Learned estimates of DFT results for known or invented materials (not simulated directly).

ML-r2SCAN+rVV10 with HSE06 band edges gives cubic Rb3AuO(100) on cubic SrMnO3(100) a VBO (Rb3AuO relative to SrMnO3) of 0.81 eV. ML-r2SCAN+rVV10 gives hexagonal PtSn(10-11) on cubic Li2S(111) (remark: this method failed a lab check) an ideal work of separation of 0.91 J/m2. ML-DFT-r2SCAN gives LuCuSe2 (C2/m) an ε∞ (r2SCAN) of 8.4. ML-DFT-r2SCAN predicts that Y5ZrPt6 (Immm) has a predicted band gap of 0.00 eV.